compound & space group & method & CBM effective mass [m_e] \\
\hline
LiSbBr4 & P2/m, monoclinic & ML-r2SCAN+U+rVV10 & 0.49 \\
C16H13FO4 & P-1, triclinic & ML-r2SCAN+rVV10 & 8.5 \\